Dy2ZnS2O14Se2 [#2] | ML-HSE | electronic polarizability volume: 25.7 Å³ per formula unit
lead chromium titanium oxide (Pb16CrTi15O48) [#139] | ML-HSE | electronic polarizability volume: 63.2 Å³ per formula unit
BaBiO(BO3) [P21/c] | ML-r²SCAN | electronic polarizability volume: 12.7 Å³ per formula unit
B2O3 [#44] | ML-PBEsol+U | electronic polarizability volume: 3.75 Å³ per formula unit
LaHO [#129] | ML-r²SCAN | electronic polarizability volume: 5.93 Å³ per formula unit
ZnAs2H12 [#2] | ML-HSE | electronic polarizability volume: 14.0 Å³ per formula unit
double perovskite IrCaSr2O6 | ML-r²SCAN and HSE06 | electronic polarizability volume: 18.3 Å³ per formula unit
rubidium cadmium chloride (Rb3CdCl5) [#122] | ML-HSE | electronic polarizability volume: 23.0 Å³ per formula unit
zinc scandium gallium oxide (ZnScGaO4) [#74] | ML-r²SCAN+U and HSE06 | electronic polarizability volume: 9.0 Å³ per formula unit
strontium calcium niobium oxide (Sr3CaNb2O9) [#164] | ML-HSE | electronic polarizability volume: 24.7 Å³ per formula unit
FeKSi4O10 [#18] | ML-r²SCAN+U and HSE06 | electronic polarizability volume: 18.2 Å³ per formula unit
La3Ca2P3O14 [#166] | ML-r²SCAN | electronic polarizability volume: 30.2 Å³ per formula unit
Ni2OS [#122] | ML-r²SCAN | electronic polarizability volume: 8.7 Å³ per formula unit
praseodymium vanadium oxide (Pr3VO7) [#63] | ML-r²SCAN and HSE06 | electronic polarizability volume: 20.7 Å³ per formula unit
iron lutetium oxide (Fe2Lu2O5) [#2] | ML-HSE | electronic polarizability volume: 14.4 Å³ per formula unit
rubidium barium fluoride (RbBaF3) [#221] | ML-r²SCAN+U and HSE06 | electronic polarizability volume: 6.9 Å³ per formula unit